Machine-learning estimates for real and hypothetical materials.

[ML-r²SCAN] Sc2Co21B6 in Fm-3m: Weiss constant θ = 961 K